Rough figures, taken from calculations and perturbed at random

Formula, Case, Theory, Remark, Transition level below conduction band (-1/-2) [eV]
aluminum arsenide (AlAs), Te incorporated on the As sublattice adjacent to a missing Al atom (Te(As)–V(Al)), approximate HSE06, -, 0.87
aluminum nitride (AlN), Ge incorporated on the Al sublattice adjacent to Sc incorporated on the Al sublattice (Ge(Al)–Sc(Al)), approximate HSE06, some electrons of Ge_Al–Sc_Al(-2) may be the host's own, 0.05